rhombohedral CuInO$_{2}$ (01$\bar{1}$2)/cubic KTaO$_{3}$ (110) was studied in ML-r2SCAN+rVV10, where its interface dipole potential step ΔV equals 0.2 eV.